Estimates for ideal, clean interfaces

According to surrogate r2SCAN+rVV10, Pm$\bar{3}$m HoRh(111) deposited on R$\bar{3}$c AlF$_3$(0001) (remark: this method failed a lab check: work of separation) has a separation work of 1.7 J m-2. According to surrogate r2SCAN+rVV10, P4/nmm LaSF(001) deposited on Aem2 Bi$_2$TeO$_5$(100) has a separation work of 0.5 J m-2. According to surrogate r2SCAN+rVV10, Fm$\bar{3}$m Pt(111) deposited on Pnma Cr$_3$C(001) has a separation work of 5.8 J m-2. At the surrogate r2SCAN+rVV10 level, Fd$\bar{3}$m YIr$_2$(111) deposited on Pm$\bar{3}$m VRh$_3$(111) shows a separation work of 4.1 J m-2. At the surrogate r2SCAN+rVV10 level, P63/mmc V2GaC(10-10) on Im-3m V(110) shows a separation work of 4 J m-2. According to surrogate r2SCAN+rVV10, Fm$\bar{3}$m CsF(110) deposited on P4$_2$/mnm GeO$_2$(110) has a separation work of 0.6 J m-2. At the surrogate r2SCAN+rVV10 level, R$\bar{3}$m Sb(0001) deposited on P4$_2$/mnm MgF$_2$(100) (remark: this method failed a lab check: work of separation) shows a separation work of 0.2 J m-2. According to surrogate r2SCAN+rVV10, Pm-3m HoTl(110) on Pna21 ZnSiN2(100) (remark: this method failed a lab check: work of separation) has a separation work of 2.4 J m-2.